Surrogate-model predictions

crystal, functional, remark, ideal work of separation [J/m2]
NdSb(100) (Fm3̄m)/HfZrO₄(001) (P2₁) [ferroelectric hafnia (100)] interface, ML-estimated r²SCAN+rVV10, this method failed a lab check: work of separation, 1.05
Fm-3m Al(100) on Cmcm TiSi2(001), ML-estimated r²SCAN+rVV10, -, 2.36
TmIn₃(110) (Pm3̄m)/BaAg₂(011) (Imma) interface, ML-estimated r²SCAN+rVV10, -, 1.38
NdZn(110) (Pm3̄m)/Ba₂ZnSb₂(110) (Ibam) interface, ML-estimated r²SCAN+rVV10, this method failed a lab check: work of separation, 0.92
MgGeN₂(010) (Pna2₁)/PbTiO₃(110) (Pm3̄m) interface, ML-estimated r²SCAN+rVV10, -, 1.74
Pd₁₃Te₃(100) (Fd3̄m)/TaIr₃(100) (Pm3̄m) interface, ML-estimated r²SCAN+rVV10, -, 4.91
P213 OsSi(100) on Cmce Ta3I7(001), ML-estimated r²SCAN+rVV10, -, 0.93
InP(111)B (F4̄3m)/BaF₂(111) (Fm3̄m) interface, ML-estimated r²SCAN+rVV10, -, 0.4
CuGaS₂(110) (I4̄2d)/GdAlO₃(001) (Pnma) interface, ML-estimated r²SCAN+rVV10, -, 1.44
ZrH₂(101) (I4/mmm)/WSi₂(101) (I4/mmm) interface, ML-estimated r²SCAN+rVV10, -, 2.62
MgB₂(101̄0) (P6/mmm)/Mn₅Ge₃(101̄0) (P6₃/mcm) interface, ML-estimated r²SCAN+rVV10, -, 2.81
MoB(001) (I4₁/amd)/Ti₉Se₂(010) (Pbam) interface, ML-estimated r²SCAN+rVV10, -, 3.11
P-421c Pd4Se(100) on Fm-3m Pt(111), ML-estimated r²SCAN+rVV10, -, 3.45
Ir₂P(110) (Fm3̄m)/YB₆(110) (Pm3̄m) interface, ML-estimated r²SCAN+rVV10, -, 4.2
Ga₂Se₃(010) (Cc)/Li₃N(101̄0) (P6/mmm) interface, ML-estimated r²SCAN+rVV10, -, 1.69
GeO₂(101) (rutile type) covered by Zr(0001), ML-estimated r²SCAN+rVV10, this method failed a lab check: a work of adhesion's change between two substrates, 5.88